Surrogate-model predictions

Mg(0001) on Pd2Si(10−11) (Fe2P structure) / ML-r2SCAN+rVV10 (remark: this method has passed no lab check, and failed one on pairs that react) / work of separation W_sep 2.4 J/m^2
Ca(111) on B-ended Mo2B(001) (CuAl2 structure) / ML-r2SCAN+rVV10 (remark: this method has passed no lab check, and failed one on pairs that react) / work of separation W_sep 2.4 J/m^2
P4/nmm InBi(001) deposited on Pm-3m Ca3SnO(100) / ML-r2SCAN+rVV10 (remark: this method failed a lab check: work of separation) / work of separation W_sep 0.9 J/m^2
I4/mcm Hf2Ge(101) deposited on Im-3m Fe(110) / ML-r2SCAN+rVV10 / work of separation W_sep 3.4 J/m^2
Pnnm RuSb2(110) on C2/c Y2SiO5(20-1) / ML-r2SCAN+rVV10 / work of separation W_sep 0.7 J/m^2
Pm-3m BaNbO3(100) deposited on P4_12_12 TeO2(101) / ML-r2SCAN+rVV10 (remark: this method failed a lab check: work of separation) / work of separation W_sep 1.8 J/m^2
Fm-3m Co2MnSn(111) deposited on R-3m Bi2Te3(0001) / ML-r2SCAN+rVV10 (remark: this method failed a lab check: work of separation) / work of separation W_sep 1.8 J/m^2
Pm-3m NiAl(110) deposited on Cmcm YSi(001) / ML-r2SCAN+rVV10 / work of separation W_sep 2.2 J/m^2
F-43m ZnS(111)A deposited on P-42_1m BaSe3(100) / ML-r2SCAN+rVV10 / work of separation W_sep 0.6 J/m^2
Pm-3m NdHg(111) deposited on P3_121 IrGe4(0001) / ML-r2SCAN+rVV10 / work of separation W_sep 2.5 J/m^2
P6_3/mcm Hf5Ge3(10-10) deposited on I4/mcm Ta2B(101) / ML-r2SCAN+rVV10 / work of separation W_sep 5.2 J/m^2
Pm-3m SrTl(110) deposited on Cmcm ZrSi2(010) / ML-r2SCAN+rVV10 / work of separation W_sep 1.9 J/m^2
Pm-3m Cu3Au(111) deposited on I4/mmm TiH2(101) / ML-r2SCAN+rVV10 / work of separation W_sep 2.1 J/m^2
Immm Nb3B4(001) deposited on Pm-3m Fe4N(110) / ML-r2SCAN+rVV10 / work of separation W_sep 4.3 J/m^2
P-6m2 MoC(10-10) deposited on P-6m2 MoP(10-10) / ML-r2SCAN+rVV10 / work of separation W_sep 2.8 J/m^2
I4/mmm WSi2(001) deposited on P-3m1 Sb2Te(0001) / ML-r2SCAN+rVV10 / work of separation W_sep 1 J/m^2